Machine-learning estimates, not calculations

At the ML-estimated r²SCAN+rVV10 level, CaTi₂O₄(010) deposited on Nb₂C(100) shows a W_sep of 2.75 J m-2.
At the ML-estimated r²SCAN+rVV10 level, ZrB₁₂(100) deposited on B₆O(01-12) (remark: this method failed a lab check: work of separation) shows a W_sep of 4.23 J m-2.
At the ML-estimated r²SCAN+rVV10 level, F-43m BeSe(110) on Pnma Ca2GeO4(010) shows a W_sep of 1.48 J m-2.
At the ML-estimated r²SCAN+rVV10 level, P-6m2 WC(10-10) on R-3m NaHoS2(10-14) (remark: this method failed a lab check: work of separation) shows a W_sep of 1.02 J m-2.
According to ML-estimated r²SCAN+rVV10, Hf₃AlN(001) deposited on Re(0001) has a W_sep of 4.24 J m-2.
At the ML-estimated r²SCAN+rVV10 level, an Os(0001)/CoSi(110) (FeSi type) stack (remark: this method has passed no lab check, and failed one on pairs that react) shows a W_sep of 4.26 J m-2.
According to ML-estimated r²SCAN+rVV10, C2/m As2Te3(100) on P-3m1 AgScSe2(0001) has a W_sep of 0.55 J m-2.
According to ML-estimated r²SCAN+rVV10, Fm-3m GeTe(100) on Fm-3m CaO(100) has a W_sep of 0.45 J m-2.